crystal, symmetry, theory, estimated E_gap [eV]
monoclinic Bi1 Se2 Sr1, C2/m, ML-r2SCAN+rVV10, 0.00
tetragonal Bi3 Ni3 Pb2 S5 Ti6, P4mm, ML-r2SCAN meta-GGA, 0.00
tetragonal Cr4 Cu11 Zn1, P4mm, ML-r2SCAN meta-GGA, 0.00
monoclinic B5 H12 Li1 Te1, P2_1/m, ML-r2SCAN+rVV10, 4.77